1. Sb0.65S0.26Si0.09 glass: ML-r²SCAN+D3 (remark: a learned potential made the glass) estimated band gap excluding tail states 1.2 eV